Machine-learning estimates for materials that may not exist

ML-DFT (r2SCAN) predicts that Sc2MgSnO6 (#187) has an ε(0) of 15.0.
ML-HSE06 with spin–orbit coupling predicts that the InxAl1−xAs (x = 0.375)/HgxCd1−xS (x = 0.1875) interface (substrate: AlAs0.3125Sb0.6875(001)) (remark: this method failed a lab check) has an E_c(Hg0.1875Cd0.8125S) - E_c(In0.375Al0.625As) of -0.74 eV.